1. ZrTiSbP [P-6m2, No. 187]: ML-r2SCAN meta-GGA plasma frequency 2.2 eV
2. Ba4Cu3Se [Pmm2, No. 25]: ML-r2SCAN meta-GGA plasma frequency 2.3 eV
3. Ca3Ni2Zn2Sb4 [P-3m1, No. 164]: ML-r2SCAN meta-GGA plasma frequency 3.0 eV
4. La48NiP8Ir7 [P42/n, No. 86]: ML-r2SCAN+rVV10 plasma frequency 1.5 eV
5. BaCa2Ag [Cmcm, No. 63]: ML-r2SCAN meta-GGA plasma frequency 2.6 eV
6. NiAlGe2 [Cmce, No. 64]: ML-r2SCAN meta-GGA plasma frequency 4.6 eV
7. HfZrTa2Nb2Mo2 [Amm2]: ML-r2SCAN meta-GGA plasma frequency 5.4 eV
8. Ba2NiRh3Sn4 [P-4m2, No. 115]: ML-r2SCAN meta-GGA plasma frequency 3.7 eV